* ThNiO4 (I41/a): ML-HSE06 hybrid DFT energy advantage of parallel spin alignment over the best alternative arrangement -4 meV per magnetic atom
* CaMnGe (P4/nmm): ML-r2SCAN meta-GGA energy advantage of parallel spin alignment over the best alternative arrangement -275 meV per magnetic atom
* YMgRu2Ni2 (No. 44): ML-DFT (PBEsol) energy advantage of parallel spin alignment over the best alternative arrangement 2 meV per magnetic atom
* CaCrSb (No. 189): ML-r²SCAN+rVV10 energy advantage of parallel spin alignment over the best alternative arrangement -195 meV per magnetic atom